Surrogate-model predictions

2H-WSe2 (space group P63/mmc), interstitial Cr next to interstitial Cu by surrogate HSE06 → binding energy (positive if they attract) (Fermi level at the conduction band's bottom) 0.65 eV
monoclinic HfO2 (space group P21/c), complex of Mg occupying one Hf site and Lu occupying one Hf site at nearest-neighbour separation by ML-HSE06 → binding energy (positive if they attract) (Lu_Hf(-1) + Mg_Hf(0) → Lu_Hf–Mg_Hf(-1)) 0.4 eV